Approximate values from a learned model for possibly hypothetical materials.

[ML-r²SCAN+rVV10] C [P63/mmc], dilute Ni solute: E_sol relative to the pure solute element = 5.54 eV
[ML-DFT-r2SCAN] Ag, Mg as a dilute alloying solute: E_sol relative to the pure solute element = -0.55 eV
[ML-DFT-r2SCAN] Re [P63/mmc], dilute Ti solute: E_sol relative to the pure solute element = -0.52 eV
[ML-DFT-r2SCAN] Ni [#217], Cr as a dilute alloying solute: E_sol relative to the pure solute element = 0.01 eV